Estimates from a network trained on simulations for real and hypothetical materials (not calculations)

an ML model of a dielectric-dependent hybrid + SOC run on junction between CaZrxSn1−xO3 (x = 0.5) and NaTaO3, coherently strained to (001)-oriented La0.5Bi0.5ScO3 (remark: this method failed a lab check) finished: hole barrier from the first layer into the second = -0.5 eV
ML-r2SCAN meta-GGA run on (10-10) Sc4GeC2As surface in P-6m2 finished: surface energy = 1.2 J/m²
ML-r2SCAN+rVV10 run on Be(0001) deposited on Mo-terminated MoC(0001) (remark: this method failed a lab check) finished: work of separation = 4.3 J/m²
ML-r2SCAN meta-GGA run on YbPd2As2 in I4/mmm finished: bulk modulus = 108 GPa
ML-r2SCAN meta-GGA run on O-terminated diamond(100)/Ti3SiC2 interface finished: interface energy = -6.3 J/m²
ML-r2SCAN+rVV10 run on Mo3B4O15 in Pm, (10-2) surface finished: surface energy = 0.4 J/m²
ML-r2SCAN+rVV10 run on melt-quenched amorphous Te85Zr8Au7 (remark: a learned potential made the glass) finished: formation energy = 0.0 eV/atom
ML-revTPSS run on Ba2Al in C2/m finished: predicted band gap = 0.0 eV
ML-r2SCAN with HSE06 band edges run on MgTe6O13 in R-3, chlorine incorporated on the oxygen sublattice (ClO), at the allowed chemical potentials that minimize its formation energy (remark: further charges may be stable) finished: formation energy with Fermi level in mid gap = 1.6 eV
ML-r2SCAN+rVV10 run on melt-quenched amorphous Si0.71B0.29O1.09N0.51 (remark: a learned potential made the glass) finished: formation energy = -2.2 eV/atom
an ML model of a learned potential run on melt-quenched amorphous S71Sb16Te11Si2 finished: density = 3.4 g/cm³
ML-r2SCAN meta-GGA run on lithium in iridium at 700 K finished: free energy of segregation to grain boundaries = -0.4 eV
ML-r2SCAN meta-GGA run on (100) La2Dy4Mg3NiAg6Pd2 surface in P4/mmm finished: surface energy = 1.1 J/m²
ML-r2SCAN+U run on NiHf2O2(NbO4)2 in P21/c finished: bulk modulus = 180 GPa
ML-r2SCAN meta-GGA run on Sr5(GaO3)3Br in P-1 finished: shear modulus = 34 GPa
ML-r2SCAN+rVV10 run on MgSn2O2Br2 in C2/m finished: predicted band gap = 2.3 eV
ML-r2SCAN meta-GGA run on (010) Ag2AuSb surface in Cmcm finished: work function = 4.6 eV
ML-HSE06 + SOC run on junction between In0.5625Al0.1875Ga0.25As and InxAl1−xAs (x = 0.4375), coherently strained to (001)-oriented InP (remark: this method failed a lab check) finished: hole barrier from the first layer into the second = 0.2 eV
ML-r2SCAN meta-GGA run on Tm2Al3Ge4 in Cmce finished: formation energy = -0.4 eV per atom
ML-r2SCAN+rVV10 with HSE06 band edges run on film of CaO2H2(0001) on ZnTe(110) finished: valence offset (film less substrate) = -0.6 eV
ML-r2SCAN+rVV10 run on melt-quenched amorphous La2O3-PbO (38.9 mol% La2O3, balance PbO) (remark: a learned potential made the glass) finished: density = 7.1 g/cm³
ML-r2SCAN+rVV10 run on CdC12N4H8Br2 in P-1 finished: hole mass = 2.7 m_e
ML-r2SCAN meta-GGA run on a-HfO2–LuTa interface, with 7 O/nm² at the interface (remark: a learned potential made the glass; this method failed a lab check) finished: effective work function = 3.3 eV
ML-r2SCAN+rVV10 run on ScSeS in P-1 finished: electron effective mass = 0.7 electron masses